Surrogate-model predictions

NiAl(110)/CoPt(001) junction | surrogate r2SCAN+rVV10 | separation work 3.88 J/m^2
Fm-3m TaN(100) on Fm-3m Ag(110) | surrogate r2SCAN+rVV10 | separation work 1.6 J/m^2
ZnSnSb2(110)/RbHoSe2(10-14) junction | surrogate r2SCAN+rVV10 | separation work 0.44 J/m^2
F-43m ZnSe(110) on I4/mmm Na2HgO2(110) | surrogate r2SCAN+rVV10 | separation work 0.39 J/m^2